La3NbO7 (Pnma), (001) surface, from the bulk band edges | ML-r²SCAN | ionization potential: 5.03 eV
hexagonal Ti (0001) on a cubic GaP (110) substrate | ML-r2SCAN+rVV10 (remark: this method failed a lab check) | work of separation W_sep: 3.14 J/m²
Ca (Im-3m), dilute Si solute | ML-r²SCAN | dissolution energy from the elemental solute: -0.38 eV
La2PtGa (P4/mmm) | ML-r²SCAN | formation energy: -0.88 eV per atom